The numbers that follow are not calculations or measurements: all are machine-learned estimates of what the specified method would give. Some random noise has been added.

Property: complex binding energy (sum of the two neutral formation energies minus that of the neutral pair); system: a pair of adjacent defects in ZrO2 comprising Ti at an interstitial site and substitutional Au on the Zr site; ML-HSE06 value: about 5.9 eV.
When the TiN(001)/α-MoB-type WB(112) interface after the addition of 9.1e14 atoms/cm² of Zr (remark: not checked against measurements) is treated with ML-r2SCAN, the work of separation (relaxed, with the impurity staying on whichever surface gives the lower energy) is 1.9 J/m².
For reference, the ML-HSE06 binding energy (separated minus paired, all defects neutral) for a complex of the C-on-Si substitution and an interstitial H atom at nearest-neighbour separation in orthorhombic Si2N2O is 2.96 eV.
Next is MgO (Fm-3m) in which a vacancy on the O sublattice has captured interstitial Zr, where ML-HSE06 puts the binding energy (drop in energy from two distant neutral defects to one neutral pair) at 3.30 eV.
For the relaxed work of separation (cost per unit area of detaching the film, with the impurity on the more favourable face) for an overlayer of NiAl(110) on YOF(0001) (rhombohedral oxyfluoride structure) with F at a dose of 5.0e14 cm^-2 at the buried interface (remark: this method failed a lab check: a work of adhesion's change between two substrates), the ML-r2SCAN+rVV10 value is 0.6 J/m².
We report the ML-HSE06 neutral-interstitial binding energy for the complex formed when an extra Mn atom between lattice sites joins a monovacancy with four S substituted in its first shell in Si as 0.8 eV.
With the ML-HSE06 functional, the binding energy (drop in energy from two distant neutral defects to one neutral pair) for a single N atom replacing O and Na occupying one Ce site side by side in CeO2 works out to 0.23 eV.
This section concerns the Zn_Si substitutional defect in the interfacial region of Sn/Si(110) (remark: an idealized interface), whose segregation energy (energy change on moving the dopant from inside the semiconductor to its most stable interface site) in ML-r2SCAN is about -1.10 eV.
The predicted interface segregation energy for Si at a site normally held by Ge at the Ge(001) face beneath a layer of Au2Ga (remark: an idealized interface), using ML-r2SCAN, is -0.3 eV.
The ML-HSE06 value of the binding energy (neutral pair relative to its separate neutral parts, positive if bound) for the Zr interstitial with Cl substituting for Ge as its nearest neighbour in Ge is 2.6 eV.
With the ML-r2SCAN functional, the relaxed work of separation for an overlayer of Be(0001) on Ti-ended aluminium diboride-type TiB2(0001) with a sheet density of 9.5e14 H atoms per cm² at the buried interface (remark: not checked against measurements) works out to 2.1 J/m2.
In ML-r2SCAN+rVV10, the work of adhesion (energy per area to part the interface into relaxed surfaces, leaving the impurity where the energy is lower) associated with the Rh(001)/4H-type SiC(10-10) interface with N at 9.7 atoms per nm² (remark: this method failed its lab check) is 3.4 J/m².
With ML-HSE06, the binding energy (drop in energy from two distant neutral defects to one neutral pair) for a pair of adjacent defects in ZnSe comprising interstitial Ru and Li at a site normally held by Zn is 2.8 eV.
ML-HSE06 puts the pair stabilization energy (energy saved by combining two neutral defects into a neutral complex) for a defect pair in InGaAs2 (P-4m2) with Al at a site normally held by Ga next to the Li-on-In substitution at about 0.5 eV.
What does ML-HSE06 give for the interstitial detachment energy (cost of moving the added interstitial far from the cluster, all species neutral) of the defect in germanium made by adding an interstitial F atom to the vacancy-dopant cluster BiV? 1.81 eV.
